crystal; space group; system; theory; remark; result
Mg₂AgNi; Pmmm, #47; -; ML-DFT (r2SCAN); -; elastic stiffness constant C44 57.6 GPa
Ir(HCO₂)₃; R-3c, #167; -; ML-r2SCAN + SOC; -; linear spin-splitting coefficient of the conduction band 0.0000 eV Å
MnPd₂O₆; P-31m, #162; -; ML-r2SCAN+rVV10; -; E_coh per atom 4.25 eV per atom
strontium disilicide (SrSi₂); Pnma, #62; -; ML-DFT (r2SCAN); -; cell volume per atom 25.4 Å³/atom
CuMn6Sn4; R-3m; -; ML-DFT (r2SCAN); -; bandgap calculated with spin–orbit coupling (SOC) 0.00 eV
CsBa12NpZnSe9S6; P4/nmm; at 300 K; ML-r2SCAN+rVV10; -; wavenumber below which vibrational modes carry 90% of the heat current 85 cm⁻¹
R-3 ZnPdF6(0001) on P63/mmc YSF(0001); -; -; ML-r2SCAN+rVV10 with HSE06 band edges; -; CBO (ZnPdF₆ relative to YSF) -2.53 eV
Te₂O₅(001) covered by TiC(100); -; -; ML-r2SCAN+rVV10 with HSE06 band edges; this method failed a lab check; p-type Schottky barrier 2.65 eV
Sc2AgSn3; C2/c; -; ML-DFT (r2SCAN); -; energy of the lowest-lying plasmon 13.6 eV
I4/mmm Na4OI2(001) on Fm-3m PbS(100), fit 3; -; -; ML-r2SCAN+rVV10 with HSE06 band edges; -; CBO (Na₄OI₂ relative to PbS) 2.12 eV
Fe₃CI₅; P-1, #2; -; ML-r2SCAN+U; -; splitting between the top valence band and the next same-spin band 0.033 eV
Ge₄Mg₃Ag; P4/mmm, #123; -; ML-DFT (r2SCAN); -; interband imaginary permittivity ε″ at 1 eV 37.0